Output of a DFT surrogate for known or invented materials (not calculations).

Calculations on CdHg2 (I4/mmm) with ML-r2SCAN yield a bulk modulus of 39 GPa.
Calculations on CsSbO3 (P4mm) with ML-r2SCAN+rVV10 yield a bulk modulus of 71 GPa.
With ML-r2SCAN+rVV10, we obtain for CdNi3Te4 (P-43m) a bulk modulus of 59 GPa.
Calculations on PbTiAs2O6 (R-3) with ML-r2SCAN yield a bulk modulus of 51 GPa.
Calculations on GaCu2Ba2 (R-3m) with ML-r2SCAN yield a bulk modulus of 24 GPa.
With ML-r2SCAN, we obtain for Lu2ThGe5N10 (Pmmm) a bulk modulus of 178 GPa.
With ML-r2SCAN+rVV10, we obtain for LiIn8Sn7Pd (I4mm) a bulk modulus of 48 GPa.
Calculations on SiWSO7 (P-1) with ML-r2SCAN+U yield a bulk modulus of 46 GPa.